Values estimated by a neural network for materials that may not exist (not simulated directly):

When a (100)-oriented surface of BeAlAg$_{5}$S$_{5}$ (Ama2, no. 40) is calculated with ML-r²SCAN+rVV10, the surface energy σ is 0.51 J/m2.